Approximate values from a learned model for real and hypothetical materials:

When gallium-site cobalt (CoGa) in rhombohedral CdGa4As4S in No. 160 is calculated with ML-HSE06 (remark: further charges may be stable), the (0/−1) thermodynamic transition level above the valence band edge is 0.05 eV. When tetragonal SeNi5Te2 (001) in No. 139 is calculated with ML-RPBE, the ΔE_H (RPBE) is 0.29 eV.